crystal & functional & remark & n-type Schottky barrier height [eV] \\
\hline
tantalum disilicide/β-Ga2O3 (-201) Schottky junction & ML-r²SCAN with HSE06 band edges & this method failed a lab check & -0.01 \\
Pd2Ga on In2AsP(001) & ML-r²SCAN with HSE06 band edges & this method failed a lab check & 0.05 \\